Estimates for ideal, clean interfaces

## HfSi (110) [Pnma]/Ru (101̄1) [P6₃/mmc] stack
ML-predicted r2SCAN+rVV10 results
work of separation: 4.39 J/m²

## P63/mmc NiSb(10-11) on R-3m PdCoO2(01-12)
ML-predicted r2SCAN+rVV10 results
work of separation: 1.95 J/m²

## Ir (111) [Fm3̄m]/Cu (100) [Fm3̄m] stack
ML-predicted r2SCAN+rVV10 results
work of separation: 4.18 J/m²

## P6222 NbSi2(10-11) on P-6m2 TaN(10-10)
ML-predicted r2SCAN+rVV10 results
work of separation: 2.15 J/m²